Q: What does ML-r2SCAN+D3 give for amorphous Si0.35S0.32Ge0.18Ga0.15 (remark: a learned potential made the glass)?
A: The formation energy is -0.30 eV/atom.

Q: What does ML-DFT-r2SCAN give for amorphous yttrium silicon titanium oxynitride (Y0.52Si0.41Ti0.07O1.331N0.273) (remark: a learned potential made the glass)?
A: The formation energy is -3.07 eV/atom.

Q: What does ML-DFT-r2SCAN give for amorphous Sr0.44Si0.34La0.22O1.45 (remark: a learned potential made the glass)?
A: The formation energy is -3.30 eV/atom.

Q: What does ML-DFT-r2SCAN give for amorphous Si66Al20Ti7Ta7 oxide (remark: a learned potential made the glass)?
A: The formation energy is -2.96 eV/atom.

Task: estimate the ML-r2SCAN+D3 result for amorphous Te0.48Ge0.37Se0.15 (remark: a learned potential made the glass).
Answer: formation energy 0.01 eV/atom

Task: estimate the ML-r2SCAN+D3 result for amorphous Sb0.39Se0.37S0.17Ge0.07 (remark: a learned potential made the glass).
Answer: formation energy -0.16 eV/atom

Task: estimate the ML-r2SCAN+D3 result for amorphous As3Ge6Si3Te88 (remark: a learned potential made the glass).
Answer: formation energy 0.10 eV/atom

Q: What does ML-DFT-r2SCAN give for amorphous Si0.93Y0.07Ox (remark: a learned potential made the glass)?
A: The formation energy is -2.97 eV/atom.

Task: estimate the ML-DFT-r2SCAN result for amorphous As50Y35Ti15 oxynitride with 37% N (remark: a learned potential made the glass).
Answer: formation energy -2.10 eV/atom

Task: estimate the ML-r2SCAN+D3 result for amorphous As31S69 (remark: a learned potential made the glass).
Answer: formation energy -0.02 eV/atom

Q: What does ML-DFT-r2SCAN give for amorphous Si59La36Mg5 oxide (remark: a learned potential made the glass)?
A: The formation energy is -3.24 eV/atom.

Task: estimate the ML-DFT-r2SCAN result for amorphous La0.48Si0.28Al0.24O1.64 (remark: a learned potential made the glass).
Answer: formation energy -3.40 eV/atom